Estimates from a network trained on simulations for materials that may not exist:

Ga₀.₈₇₅In₀.₁₂₅Sb/In₀.₈₇₅Ga₀.₁₂₅As₀.₆₈₇₅P₀.₃₁₂₅, coherently strained to (001)-oriented InP was studied in ML-HSE06 + SOC (remark: this method failed a lab check), where its VBO (first layer − the second layer) equals 0.95 eV.
Ga₀.₉₃₇₅Al₀.₀₆₂₅As/Al₀.₅₆₂₅Ga₀.₄₃₇₅As₀.₆₈₇₅Sb₀.₃₁₂₅, coherently strained to (001)-oriented GaAs was studied in ML-HSE06 + SOC (remark: this method failed a lab check), where its VBO (first layer − the second layer) equals -0.26 eV.
Cd₀.₃₁₂₅Zn₀.₆₈₇₅Se/Si₀.₀₉₃₇₅Ge₀.₇₈₁₂₅Sn₀.₁₂₅, coherently strained to (001)-oriented InP was studied in ML-HSE06 + SOC (remark: this method failed a lab check), where its VBO (first layer − the second layer) equals -1.43 eV.
CdS/GaSb₀.₉₃₇₅As₀.₀₆₂₅, coherently strained to (001)-oriented GaSb was studied in ML-HSE06 + SOC (remark: this method failed a lab check), where its VBO (first layer − the second layer) equals -1.77 eV.
Within ML-HSE06 + SOC, Mg₀.₉₃₇₅Zn₀.₀₆₂₅S/Ga₀.₆₈₇₅Al₀.₃₁₂₅As, coherently strained to (001)-oriented GaAs (remark: this method failed a lab check) is found to have a VBO (first layer − the second layer) of -2.28 eV.
In0.4375Ga0.5625As0.0625P0.9375/In0.5Ga0.5As0.875P0.125 on GaAs(001) was studied in ML-HSE06 + SOC (remark: this method failed a lab check), where its VBO (first layer − the second layer) equals -0.53 eV.
Within ML-HSE06 + SOC, Ge/Ga₀.₂₅Al₀.₇₅P, coherently strained to (110)-oriented GaAs (remark: this method failed a lab check) is found to have a VBO (first layer − the second layer) of 1.42 eV.
GaAs/Al0.9375Ga0.0625As0.5625P0.4375 on GaAs(110) was studied in ML-HSE06 + SOC (remark: this method failed a lab check), where its VBO (first layer − the second layer) equals 0.69 eV.
Within ML-HSE06 + SOC, Ga₀.₃₇₅Al₀.₆₂₅Sb/In₀.₅Al₀.₄₃₇₅Ga₀.₀₆₂₅As, coherently strained to (110)-oriented GaSb (remark: this method failed a lab check) is found to have a VBO (first layer − the second layer) of 0.47 eV.
Within ML-HSE06 + SOC, In₀.₆₂₅Ga₀.₃₇₅As₀.₆₈₇₅P₀.₃₁₂₅/Hg₀.₁₂₅Mg₀.₈₇₅S₀.₆₈₇₅Te₀.₃₁₂₅, coherently strained to (001)-oriented InP (remark: this method failed a lab check) is found to have a VBO (first layer − the second layer) of 0.77 eV.
Ga₀.₆₈₇₅Al₀.₃₁₂₅N/Ga₀.₇₅In₀.₂₅N, coherently strained to (10−10)-oriented GaN was studied in ML-HSE06 + SOC (remark: this method failed a lab check), where its VBO (first layer − the second layer) equals -0.42 eV.
InSb₀.₀₆₂₅As₀.₉₃₇₅/Al₀.₈₁₂₅In₀.₁₈₇₅P, coherently strained to (001)-oriented GaAs was studied in ML-HSE06 + SOC (remark: this method failed a lab check), where its VBO (first layer − the second layer) equals 1.25 eV.